Estimates, from a fitted model

# ML-estimated fundamental gap [electronvolts]; ML-estimated Debye temperature Θ_D [K]; ML-estimated mean atomic volume [Å³]; ML-estimated Young modulus [gigapascals]
Sr3Er2(AsS4)4: 2.32, 248, 24.1, 45
PbSe0.04S0.96: 0.43, 189, 26.2, 73
NdS3Yb: 1.79, 273, 22.7, 90
Cs2Ga2As3: 1.04, 183, 31.4, 36
Sr2.6La0.4Sn0.77Bi2.23Se8: 0.73, 199, 28.7, 54
Cu7GeTe5I [F-43m]: 0.97, 204, 23.2, 55
Cd0.2Ca0.8Al4As4O: 1.68, 327, 20.7, 90
LiCdN: 1.02, 429, 11.94, 150
CsBaBr3: 6.43, 142, 39.6, 21
Na2MnN4O12: 3.32, 288, 12.45, 29
Zn0.51Mg0.49WO4: 4.03, 404, 11.06, 160
MgFe0.93Ge0.07O2: 2.83, 610, 9.98, 190
KLi(PSe4)2: 2.19, 170, 27.1, 21
Ca(LaO2)2: 5.19, 393, 15.76, 140
Sr0.68Zn0.32Al2O4: 5.80, 508, 12.78, 130
CuGa0.41Cr0.59O2: 2.94, 464, 11.00, 160